All values below are estimates from a machine-learned model of what the named method would give, not calculations or measurements. Some random noise has been added.

For reference, the ML-estimated HSE06 Eb (energy released on pairing) for neutral pair from neutral constituents for a Mg_Ge-Li_i pair in Ge is about 1.5 eV.
Note that the ML-estimated HSE06 binding energy (positive if they attract) (between neutral defects) for a complex of a Na-for-Ge substitution and a Sn-for-Ge substitution in zinc-blende Si0.5Ge0.5 (F-43m, No. 216, an ordered alloy) is 0.3 eV.
The interstitial trapping energy (energy before capture minus energy after, neutral charge states throughout) that ML-estimated HSE06 assigns to the Ni interstitial trapped by a dopant-vacancy complex of composition Sb2V in α-germanium is 2.5 eV.
The binding energy (positive if they attract) (between neutral defects) that ML-estimated HSE06 assigns to a substitutional bromine impurity at the silicon site adjacent to a substitutional palladium impurity at the germanium site (BrSi–PdGe) in zinc-blende Si0.5Ge0.5 (ordered alloy phase) is about 2.1 eV.
At the ML-estimated HSE06 level, the association energy (neutral defects, positive means attraction) for vanadium on Si's site next to interstitial Sc in zinc-blende SiGe (F-43m, an ordered alloy) is about 1.62 eV.
For a defect pair of a chromium substitutional and a sulfur substitutional in silicon-I, the binding energy of the complex (isolated defects minus complex) for neutral defects at the ML-estimated HSE06 level of theory is 2.72 eV.
For the incremental binding energy (separate cluster and interstitial minus the combined complex, all neutral) of a vacancy decorated with two Al on adjacent substitutional sites in diamond-cubic Ge (Fd-3m) with a single Fe interstitial attached, ML-estimated HSE06 yields about 2.64 eV.
